Estimated by a model fitted to DFT

Q: What does ML-predicted r2SCAN+rVV10 give for C2/m BaBiO3(111) on Fm-3m CsH(110)?
A: The work of separation is 0.9 J/m2.

Q: What does ML-predicted r2SCAN+rVV10 give for a Ta5N6 (10-10)/Nb5Si3 (100) junction?
A: The work of separation is 4.5 J/m2.

Q: What does ML-predicted r2SCAN+rVV10 give for a hexagonal CdS (11-20)/LaOF (100) junction?
A: The work of separation is 0.6 J/m2.

Task: estimate the ML-predicted r2SCAN+rVV10 result for a TiAlN2 (001) [rock salt (100)]/Sr3As4 (110) junction (remark: this method failed a lab check: work of separation).
Answer: work of separation 1 J/m2

Task: estimate the ML-predicted r2SCAN+rVV10 result for a PtSb (10-10)/Cs2S (100) junction (remark: this method failed a lab check: work of separation).
Answer: work of separation 0.5 J/m2

Q: What does ML-predicted r2SCAN+rVV10 give for a SrGa2Te4 (010)/Nd2O2S (0001) junction?
A: The work of separation is 0.5 J/m2.

Task: estimate the ML-predicted r2SCAN+rVV10 result for a Bi (0001)/MoP (10-10) junction.
Answer: work of separation 0.8 J/m2

Task: estimate the ML-predicted r2SCAN+rVV10 result for a ZnSe (110)/OsSb2 (101) junction.
Answer: work of separation 0.8 J/m2

Task: estimate the ML-predicted r2SCAN+rVV10 result for a CoAl (110)/LiCl (110) stack (remark: this method failed a lab check: a work of adhesion's change between two substrates).
Answer: work of separation 0.4 J/m2

Task: estimate the ML-predicted r2SCAN+rVV10 result for a Ni2B (211)/CrSBr (001) junction (remark: this method failed a lab check: work of separation).
Answer: work of separation 0.4 J/m2

Task: estimate the ML-predicted r2SCAN+rVV10 result for a TiAl (101)/B2O3 (01−11) stack (remark: this method failed a lab check: a work of adhesion's change between two substrates).
Answer: work of separation 0.6 J/m2

Q: What does ML-predicted r2SCAN+rVV10 give for a ZnTe (111)A/GeS (100) junction?
A: The work of separation is 0.3 J/m2.

Task: estimate the ML-predicted r2SCAN+rVV10 result for Cmcm FeAl6(001) on Fm-3m HfC(100).
Answer: work of separation 2.3 J/m2

Q: What does ML-predicted r2SCAN+rVV10 give for a CaZn2As2 (10-11)/CaS (100) junction?
A: The work of separation is 0.8 J/m2.

Task: estimate the ML-predicted r2SCAN+rVV10 result for an In (101)/Co2MnGe (111) junction.
Answer: work of separation 3 J/m2

Q: What does ML-predicted r2SCAN+rVV10 give for a Fe3Al (100)/Pt2Si3 (10-10) junction?
A: The work of separation is 3.6 J/m2.

Task: estimate the ML-predicted r2SCAN+rVV10 result for an Au (001)/ZrSiO4 (100) stack (remark: this method failed a lab check: a work of adhesion's change between two substrates).
Answer: work of separation 0.7 J/m2

Task: estimate the ML-predicted r2SCAN+rVV10 result for a Pd4S (100)/NiGe (001) junction.
Answer: work of separation 3.7 J/m2

Task: estimate the ML-predicted r2SCAN+rVV10 result for a LuPO4 (100)/TiO2 (100) [P4_2/mnm] junction.
Answer: work of separation 0.5 J/m2

Q: What does ML-predicted r2SCAN+rVV10 give for Pm-3m NdCd(111) on P63mc CdBr2(0001) [4H polytype] (remark: this method failed a lab check: work of separation)?
A: The work of separation is 0.9 J/m2.

Q: What does ML-predicted r2SCAN+rVV10 give for an As2SO6 (001)/CdAs2 (110) junction?
A: The work of separation is 0.6 J/m2.

Q: What does ML-predicted r2SCAN+rVV10 give for Im-3m W(100) on P63/mmc MoSe2(0001) (remark: this method failed a lab check: work of separation)?
A: The work of separation is 1.6 J/m2.

Q: What does ML-predicted r2SCAN+rVV10 give for a TiO2 (100) [P4_2/mnm]/NdS2 (100) junction?
A: The work of separation is 0.7 J/m2.

Q: What does ML-predicted r2SCAN+rVV10 give for a tetragonal GeO2 (110)/SrS (100) junction?
A: The work of separation is 0.7 J/m2.

Task: estimate the ML-predicted r2SCAN+rVV10 result for a TiO (201)/RbTbSe2 (10-11) junction (remark: this method failed a lab check: work of separation).
Answer: work of separation 1.1 J/m2

Task: estimate the ML-predicted r2SCAN+rVV10 result for an AgLaOS (001)/tetragonal BaTiO3 (110) junction.
Answer: work of separation 0.7 J/m2

Q: What does ML-predicted r2SCAN+rVV10 give for a Zr2InN (0001)/PtGe2 (110) junction?
A: The work of separation is 3.5 J/m2.

Q: What does ML-predicted r2SCAN+rVV10 give for an YH2 (110)/Ta (110) junction?
A: The work of separation is 2.2 J/m2.

Task: estimate the ML-predicted r2SCAN+rVV10 result for an AuSn (10-10)/Zr2Se (010) junction.
Answer: work of separation 2.2 J/m2

Q: What does ML-predicted r2SCAN+rVV10 give for a Ta2C (0001)/ScB12 (100) junction?
A: The work of separation is 5 J/m2.

Task: estimate the ML-predicted r2SCAN+rVV10 result for Fm-3m MgO(100) on Cmce Ba2PdF6(100).
Answer: work of separation 0.9 J/m2

Task: estimate the ML-predicted r2SCAN+rVV10 result for a K (110)/Sr-terminated SrZrO3 (010) stack (remark: this method failed a lab check: a work of adhesion's change between two substrates).
Answer: work of separation 0.4 J/m2